Estimated by a model fitted to DFT

α-tin monoxide [#129], Sn-site Fe next to interstitial K
functional: ML-estimated HSE06
binding energy of the complex for neutral defects (positive means attraction): 0.19 eV

3C-silicon carbide, C-site Bi next to Si-site Fe
functional: ML-HSE06
binding energy of the complex for neutral defects (positive means attraction): 0.83 eV

wurtzite gallium nitride, Ga-site Ca next to Ga-site Y
functional: estimated HSE06
binding energy of the complex for Ca_Ga′ + Y_Ga^× ⇌ (Ca_Ga-Y_Ga)′ (positive means attraction): -0.07 eV

beta-silicon nitride [#176], N-site O next to Si-site Y
functional: ML-HSE06
binding energy of the complex for p-type limit, E_F = E_v (positive means attraction): 1.11 eV

cubic diamond (carbon), substitutional Si dopant next to interstitial Fe
functional: surrogate HSE06
binding energy of the complex for Si_C^× + Fe_i′ ⇌ (Si_C-Fe_i)′ (positive means attraction): 0.77 eV

B4 zinc oxide, Zn-site Li next to interstitial Cr
functional: surrogate HSE06
binding energy of the complex for Li_Zn′ + Cr_i^•• ⇌ (Li_Zn-Cr_i)^• (positive means attraction): 1.78 eV

zinc-blende SiGe, Si-site La next to Si-site Sb, atomically ordered alloy
functional: ML-estimated HSE06
binding energy of the complex for La_Si^× + Sb_Si^• ⇌ (La_Si-Sb_Si)^• (positive means attraction): 0.05 eV

bixbyite indium oxide, In-site Cu next to interstitial Li
functional: estimated HSE06
binding energy of the complex for neutral defects (positive means attraction): 2.17 eV